Surrogate-model predictions

cubic LaNi2 (100) on tetragonal NbAs (103) | ML-estimated r²SCAN+rVV10 | work of separation (WoS): 2.51 J/m2
hexagonal Tb (10-10) on cubic LiCl (100) | ML-estimated r²SCAN+rVV10 (remark: this method failed a lab check: work of separation) | work of separation (WoS): 0.4 J/m2
orthorhombic NiSb2 (010) on rhombohedral RbNdSe2 (10-14) | ML-estimated r²SCAN+rVV10 (remark: this method failed a lab check: work of separation) | work of separation (WoS): 0.43 J/m2
cubic Mo3Si (110) on rhombohedral AgInO2 (01-12) | ML-estimated r²SCAN+rVV10 (remark: this method failed a lab check: work of separation) | work of separation (WoS): 2.71 J/m2
tetragonal PrOI (001) on cubic AlAs (100) | ML-estimated r²SCAN+rVV10 | work of separation (WoS): 0.35 J/m2
P63/m Nb3Se4(10-10) on Fm-3m ThO2(110) | ML-estimated r²SCAN+rVV10 (remark: this method failed a lab check: work of separation) | work of separation (WoS): 1.12 J/m2
I4/mcm Fe2B(001) on Fd-3m Ca2Ta2O7(100) | ML-estimated r²SCAN+rVV10 (remark: this method failed a lab check: work of separation) | work of separation (WoS): 1.12 J/m2
Pb(001) on Nb2O5(100) (B-type pentoxide structure) | ML-estimated r²SCAN+rVV10 (remark: this method failed a lab check: a work of adhesion's change between two substrates) | interfacial cleavage energy: 0.46 J/m2
hexagonal CdSe (0001)A on cubic CdS (111)A | ML-estimated r²SCAN+rVV10 | work of separation (WoS): 1.13 J/m2
cubic Al (110) on orthorhombic Sr2Ge (001) | ML-estimated r²SCAN+rVV10 (remark: this method failed a lab check: work of separation) | work of separation (WoS): 1.17 J/m2
tetragonal TiH2 (101) on cubic LaRh2 (100) | ML-estimated r²SCAN+rVV10 | work of separation (WoS): 2.76 J/m2
orthorhombic Zn2SnO4 (100) [spinel (110)] on trigonal MgCl2 (0001) | ML-estimated r²SCAN+rVV10 | work of separation (WoS): 0.33 J/m2
hexagonal ZrTe (10-11) on tetragonal Pa (101) | ML-estimated r²SCAN+rVV10 | work of separation (WoS): 2.79 J/m2
tetragonal TaRu (110) on cubic KCl (100) | ML-estimated r²SCAN+rVV10 (remark: this method failed a lab check: work of separation) | work of separation (WoS): 0.73 J/m2
Fm-3m PtIn2(111) on P-4m2 Si3Ge(110) [diamond structure (100)] | ML-estimated r²SCAN+rVV10 (remark: this method failed a lab check: work of separation) | work of separation (WoS): 1.76 J/m2
cubic Cu2O (111) on 6H SiC (0001)B | ML-estimated r²SCAN+rVV10 | work of separation (WoS): 2.27 J/m2